crystal  theory  remark  work of separation [J/m²]
ScN(001) (rock salt structure) covered by Ag(001)  ML-r²SCAN+rVV10  this method failed a lab check  1.06
RhSi(110) (FeSi structure) covered by Os(0001)  ML-r²SCAN+rVV10  this method failed a lab check  4.02
NiGe(111) (MnP structure) covered by Ca(001)  ML-r²SCAN+rVV10  this method failed a lab check  2.20
Mo-terminated Mo$_3$Si(001) (A15 structure) covered by CuAu(101)  ML-r²SCAN+rVV10  this method failed a lab check  3.11
BaWO$_4$(101) (scheelite structure) covered by Au(001)  ML-r²SCAN+rVV10  this method failed a lab check  0.48
SnO(001) (litharge structure) covered by Pt(001)  ML-r²SCAN+rVV10  this method failed a lab check  2.57
PtSi(111) (MnP structure) covered by CuAu(101)  ML-r²SCAN+rVV10  this method failed a lab check  2.44
SiO$_2$(100) (rutile structure) covered by Cu$_3$Au(111)  ML-r²SCAN+rVV10  this method failed a lab check  0.36
N-terminated MoN(11$\bar{2}$0) (δ-MoN structure) covered by Fe(110)  ML-r²SCAN+rVV10  this method failed a lab check  3.04
BaWO$_4$(001) (scheelite structure) covered by Cu$_3$Au(111)  ML-r²SCAN+rVV10  this method failed a lab check  0.54
TiAl(101) on GaN(10−10) (wurtzite structure)  ML-r²SCAN+rVV10  this method failed a lab check  2.83
Ir(111) on YPO4(100) (zircon structure)  ML-r²SCAN+rVV10  this method failed a lab check  0.84
Zr(0001) on N-ended TaN(10−12) (tungsten carbide structure)  ML-r²SCAN+rVV10  this method failed a lab check  4.39
PtSi(011) (MnP structure) covered by CuAu(101)  ML-r²SCAN+rVV10  this method failed a lab check  2.41
Sr-terminated SrVO$_3$(001) (cubic perovskite structure) covered by Zr(0001)  ML-r²SCAN+rVV10  this method failed a lab check  2.04
Si-terminated V$_3$Si(111) (A15 structure) covered by Pd(111)  ML-r²SCAN+rVV10  this method failed a lab check  4.47